Machine-learning estimates, not calculations

Crystal  Symmetry  Case  Method  Binding energy (positive if they attract) (between neutral defects) [eV]
o-HfO2  Pca21  Sr_Hf-K_i pair  ML-predicted HSE06  4.93